Mn in an hcp Co matrix (T = 900 K) by ML-DFT-r2SCAN -> grain-boundary segregation free energy ΔG_seg -0.22 eV